About these data: all values are estimated by a machine-learned model of the named method and are neither calculated nor measured. Some random noise has been added.

With ML-HSE, the attachment energy (one extra neutral interstitial joining a neutral cluster, positive if bound) for Ge containing the Li_i defect attached to a cluster of two Si substituted next to a vacancy is 1.6 eV.
At the ML-HSE level, the incremental binding energy (separate cluster and interstitial minus the combined complex, all neutral) for diamond-cubic Ge (Fd-3m) containing an interstitial Na atom attached to a cluster of four B substituted next to a vacancy is 3.27 eV.
Here the binding energy (positive if they attract) (between neutral defects) for a C–Au defect pair (C_{i}–Au_{i}) in diamond-cubic Ge (Fd-3m, no. 227) is given by ML-HSE as 1.4 eV.
The ML-HSE result for the binding energy Eb for neutral pair from neutral constituents (positive = bound) of a Ta–Mn defect pair (Ta_{Ge}–Mnᵢ) in zinc-blende Si₀.₅Ge₀.₅ (ordered alloy phase) is 1.5 eV.
When a single AlSn3V defect in diamond cubic Si (Fd-3m) (remark: all defects neutral) is treated with ML-HSE, the cumulative binding energy is 3.60 eV.
Q: What is the ML-HSE complex binding energy (neutral pair from neutral constituents, energy released on pairing) for Ta at an interstitial site paired with Mo at an interstitial site in Ge? A: 1.4 eV.
For the boron-ruthenium pair (B_i–Ru_i) in zinc blende GeSi (an ordered alloy), ML-HSE gives the binding energy E_b (positive = bound) for neutral pair from neutral constituents as 1.6 eV.
Turning to the complex formed by substitutional Cr and F in an interstitial position in Si (elemental silicon), the ML-HSE association energy (neutral pair from neutral constituents, positive = bound) amounts to 1.6 eV.
In this work, the association energy (positive means attraction) for neutral pair from neutral constituents for La on Si's site next to Pd on Si's site in diamond cubic Si (Fd-3m) at the ML-HSE level is about 2.4 eV.
